Estimates, from a fitted model

For each compound: ML-estimated low-frequency dielectric constant; ML-estimated bandgap [eV]; ML-estimated Debye temperature [K]
BaMnO6Y2 = 19.2 2.08 430
Cs2TiP2S8 = 11.9 1.81 190
Ho3In7Ge4O23 = 12.9 4.10 410
KLuFeSb2O8 = 12.2 2.30 370
Ca4GdLa3O10 = 23.6 5.46 420
P0.99Te0.01 [Cmce] = 12.0 0.42 300
K2PtO3 = 8.2 1.39 290
F (fluorine) = 2.82 6.13 160